Machine-learning estimates, not calculations

compound & theory & remark & work of separation [J/m²] \\
\hline
Ti$_2$AlC(0001)/cubic SrZrO$_3$(100) & ML-estimated r2SCAN+rVV10 & this method failed a lab check: work of separation & 2.04 \\
YB$_6$(110)/Cr(110) & ML-estimated r2SCAN+rVV10 & - & 3.55 \\
Nb$_2$GaC(10$\bar{1}$0)/MgH$_2$(100) & ML-estimated r2SCAN+rVV10 & this method failed a lab check: work of separation & 1.28 \\
Pm-3m YbIn(111) on P63/mmc NbSe2(0001) & ML-estimated r2SCAN+rVV10 & - & 1.59 \\
Re(0001) on top of Sr$_2$TiO$_4$(001) & ML-estimated r2SCAN+rVV10 & this method failed a lab check: a work of adhesion's change between two substrates & 1.09 \\
CuInSe$_2$(110)/Cu$_3$NbSe$_4$(110) & ML-estimated r2SCAN+rVV10 & - & 0.69 \\
Cr(110) on top of BaO(110) & ML-estimated r2SCAN+rVV10 & this method failed a lab check: a work of adhesion's change between two substrates & 1.56 \\
I41/amd ScPO4(100) on P63/mmc Al5C3N(0001) & ML-estimated r2SCAN+rVV10 & - & 0.94 \\
hexagonal YSi$_2$(10$\bar{1}$0)/Pt$_5$Se$_4$(001) & ML-estimated r2SCAN+rVV10 & - & 1.65 \\
YIr$_2$(100)/Cu$_3$TaS$_4$(100) & ML-estimated r2SCAN+rVV10 & this method failed a lab check: work of separation & 2.26 \\
Fddd RuGa2(010) on I-42d CuInSe2(110) & ML-estimated r2SCAN+rVV10 & - & 1.32 \\
NaI(100)/CrSi$_2$(10$\bar{1}$0) & ML-estimated r2SCAN+rVV10 & - & 0.67 \\
P4/nmm InBi(001) on I4/mmm WSi2(001) & ML-estimated r2SCAN+rVV10 & - & 1.01 \\
GaGeTe(0001)/K$_2$S$_3$(110) & ML-estimated r2SCAN+rVV10 & - & 0.21 \\
LaBr$_3$(10$\bar{1}$0)/ThCu$_2$P$_2$(0001) & ML-estimated r2SCAN+rVV10 & - & 0.32 \\
P2/c GdTaO4(001) on Fm-3m CdO(100) & ML-estimated r2SCAN+rVV10 & - & 1.03 \\
Pb(111) on top of ZnF$_2$(110) & ML-estimated r2SCAN+rVV10 & this method failed a lab check: a work of adhesion's change between two substrates & 0.43 \\
Rh(111) on BaWO4(101) (scheelite structure) & ML-estimated r2SCAN+rVV10 & this method failed a lab check: a work of adhesion's change between two substrates & 0.74 \\
LaBr$_3$(10$\bar{1}$0)/RbTmS$_2$(0001) & ML-estimated r2SCAN+rVV10 & - & 0.24 \\
CoSi$_2$(110)/LaSF(001) & ML-estimated r2SCAN+rVV10 & this method failed a lab check: work of separation & 1.09 \\
YPd$_3$(111)/rhombohedral MoS$_2$(0001) & ML-estimated r2SCAN+rVV10 & this method failed a lab check: work of separation & 1.26 \\
Nb(111)/Zr$_5$Al$_3$C(0001) & ML-estimated r2SCAN+rVV10 & - & 4.48 \\
TaGe$_2$(0001)/RuP$_2$(010) & ML-estimated r2SCAN+rVV10 & this method failed a lab check: work of separation & 2.53 \\
MgB$_2$(10$\bar{1}$0)/ZrSiO$_4$(110) & ML-estimated r2SCAN+rVV10 & this method failed a lab check: work of separation & 1.8 \\
In(001)/Mo$_5$Ge$_3$(100) & ML-estimated r2SCAN+rVV10 & - & 1.82 \\
Y$_2$BiO$_2$(101)/Ir$_3$Si(001) & ML-estimated r2SCAN+rVV10 & - & 2.29 \\
TiRu(110)/NdS(100) & ML-estimated r2SCAN+rVV10 & - & 2.15 \\
Re(0001) on N-ended Ti3AlN(001) (antiperovskite structure) & ML-estimated r2SCAN+rVV10 & this method has passed no lab check, and failed one on pairs that react & 4.1 \\
Pnma NdScO3(100) on Fm-3m LiBr(100) & ML-estimated r2SCAN+rVV10 & - & 0.67 \\
B(11$\bar{2}$0)/tetragonal BaTiO$_3$(110) & ML-estimated r2SCAN+rVV10 & - & 2.01 \\
Ti$_2$C(100)/BaZrN$_2$(001) & ML-estimated r2SCAN+rVV10 & this method failed a lab check: work of separation & 1.52 \\
In(101)/ZrAl$_3$(001) & ML-estimated r2SCAN+rVV10 & - & 1.73 \\